Machine-learning estimates, not calculations

o-hafnium dioxide (Pca21), substitutional Sn impurity at the Hf site paired with an interstitial Ni atom (Sn_{Hf}–Ni_{i})
functional: estimated HSE06
remark: shallow levels aren't counted
(2+/+) thermodynamic transition level above the valence band edge: 2.38 eV

baddeleyite (zirconium oxide), substitutional Fe impurity at the Zr site paired with an O interstitial (Fe_{Zr}–O_{i})
functional: ML-predicted HSE06
association energy (neutral pair from neutral constituents, positive means attraction): 0.56 eV

HfZrO4 (HZO) (Pc), substitutional Re impurity at the Hf site paired with a Zr interstitial (Re_{Hf}–Zr_{i}), an ordered alloy
functional: surrogate HSE06
association energy ((Re_{Hf}-Zr_{i}) (q = +5) formed from Re_{Hf} (q = +1) + Zr_{i} (q = +4), positive means attraction): 0.1 eV

wurtzite gallium(III) nitride, substitutional Cd impurity at the Ga site paired with a substitutional Y impurity at the Ga site (Cd_{Ga}–Y_{Ga})
functional: estimated HSE06
association energy ((Cd_{Ga}-Y_{Ga}) (q = 0) formed from Cd_{Ga} (q = 0) + Y_{Ga} (q = 0), positive means attraction): 0.04 eV